Machine-learning estimates, not calculations

{"compound": "wurtzite GaN", "space_group": "P63mc", "system": "nitrogen vacancy beside selenium replacing a nitrogen atom", "method": "estimated HSE06", "charge-neutral pair binding energy [eV]": 1.23}
{"compound": "zinc-blende SiGe", "system": "Pd on Si's site next to a vacancy of Si, an ordered alloy", "method": "surrogate HSE06", "defect-pair binding energy for Pd_Si(0) + v_Si(-1) → Pd_Si–v_Si(-1) [eV]": 0.61}
{"compound": "HfZrO4", "space_group": "Pc", "system": "Ta on Zr's site next to interstitial Mn, an ordered alloy", "method": "ML-predicted HSE06", "binding energy (positive if they attract) (Ta_Zr(+1) + Mn_i(+4) → Ta_Zr–Mn_i(+5)) [eV]": -0.35}
{"compound": "zinc-blende ZnTe", "system": "single Se atom replacing Te and Be at a site normally held by Zn on neighbouring sites", "method": "ML-predicted HSE06", "binding energy for all-neutral constituents [eV]": 0.03}
{"compound": "baddeleyite-type HfO2", "system": "Be at an interstitial site immediately neighbouring one O atom in an interstitial position", "method": "estimated HSE06", "fixed-charge binding energy (q = 0) [eV]": 1.69}
{"compound": "wurtzite AlN", "system": "Fe_Al-N_i complex", "method": "ML-HSE06", "energy gain upon Fe_Al(0) + N_i(+1) → Fe_Al–N_i(+1) [eV]": 0.63}
{"compound": "BN", "space_group": "F-43m", "system": "sulfur atom occupying a nitrogen site paired with tantalum replacing a boron atom", "method": "surrogate HSE06", "pair binding energy at total charge +1 [eV]": 0.4}
{"compound": "4H-SiC", "system": "F on Si's site next to interstitial C", "method": "ML-estimated HSE06", "fixed-charge binding energy for F_Si(-1) + C_i(0) → F_Si–C_i(-1) [eV]": 5.16}
{"compound": "monoclinic ZrO2", "system": "substitutional indium on the zirconium sublattice paired with an extra, interstitial chlorine atom", "method": "surrogate HSE06", "binding energy with the Fermi level at the host's own trapped hole's level [eV]": 0.85}
{"compound": "bixbyite In2O3", "system": "Re_In-K_i complex", "method": "ML-predicted HSE06", "pair binding energy for a Fermi level at the host's own trapped hole's level [eV]": -1.29}
{"compound": "zinc-blende InP", "system": "Ga replacing a P atom paired with substitutional Si on the P sublattice", "method": "estimated HSE06", "binding energy (positive if they attract) (Fermi level at the conduction band's bottom) [eV]": -0.38}
{"compound": "monoclinic Ga2O3", "system": "Na on the Ga sublattice immediately neighbouring Li on the Ga sublattice", "method": "ML-HSE06", "energy lowering upon pairing, Li_Ga(-2) + Na_Ga(-2) → Li_Ga–Na_Ga(-4) [eV]": -1.52}